Estimated by a model fitted to DFT

Calculations on interstitial Al atoms with charge +1 in ZnTe [F-43m] (zinc-blende) with estimated r2SCAN yield a migration energy of 0.99 eV.
Calculations on the As_P-Sn_In complex in zinc-blende InP with estimated HSE06 yield a binding energy for E_F pinned at the valence band's top of 0.03 eV.